Estimated by a model fitted to DFT

* CoSi2(110) on top of BiOBr(001): surrogate r2SCAN+rVV10 (remark: this method failed a lab check: work of separation) work of separation (WoS) 0.3 J/m2
* IrO2(100) on top of SrSn(010): surrogate r2SCAN+rVV10 work of separation (WoS) 2 J/m2
* interface between Ca(111) and diamond-structured C(111): surrogate r2SCAN+rVV10 (remark: this method failed its lab check) interfacial cleavage energy 1.6 J/m2
* Cr2AlC(10-10) on top of SrAs(10-10): surrogate r2SCAN+rVV10 (remark: this method failed a lab check: work of separation) work of separation (WoS) 1.4 J/m2
* HfB2(11-20) on top of InOF(011): surrogate r2SCAN+rVV10 (remark: this method failed a lab check: work of separation) work of separation (WoS) 2.3 J/m2
* cubic HfO2(111) on top of CaSe(100): surrogate r2SCAN+rVV10 work of separation (WoS) 0.6 J/m2
* ZrNi3(10-10) on top of NaMgF3(010): surrogate r2SCAN+rVV10 (remark: this method failed a lab check: work of separation) work of separation (WoS) 1.1 J/m2
* CoAl(110) on top of PaIr3(100): surrogate r2SCAN+rVV10 work of separation (WoS) 4.7 J/m2
* P-3m1 Sb2Te(0001) on R-3m RbNdSe2(0001): surrogate r2SCAN+rVV10 (remark: this method failed a lab check: work of separation) work of separation (WoS) 0.3 J/m2
* In(101) on KCl(110) (rock salt structure): surrogate r2SCAN+rVV10 (remark: this method failed a lab check: a work of adhesion's change between two substrates) interfacial cleavage energy 0.3 J/m2
* interface between Rh(111) and HfN(110): surrogate r2SCAN+rVV10 (remark: this method has passed no lab check, and failed one on pairs that react) interfacial cleavage energy 4.5 J/m2
* Pm-3m CoGa(110) on P63/mmc Nb4AlC3(0001): surrogate r2SCAN+rVV10 work of separation (WoS) 4.2 J/m2
* LaPb3(111) on top of Li2Te(111): surrogate r2SCAN+rVV10 (remark: this method failed a lab check: work of separation) work of separation (WoS) 0.4 J/m2
* Cu2ZnSiTe4(110) on top of CoF2(101): surrogate r2SCAN+rVV10 work of separation (WoS) 0.5 J/m2
* TlI(010) on top of BeSe(110): surrogate r2SCAN+rVV10 work of separation (WoS) 0.3 J/m2
* CoPt(001) on top of LaTaO4(100): surrogate r2SCAN+rVV10 (remark: this method failed a lab check: work of separation) work of separation (WoS) 1.2 J/m2